Estimates from a network trained on simulations for possibly hypothetical materials (not simulated directly)

- melt-quenched amorphous 40.3SiO2·19.5La2O3·14.8B2O3·25.5ZrO2: ML-r²SCAN+rVV10 (remark: a learned potential made the glass) formation energy -3.29 eV/atom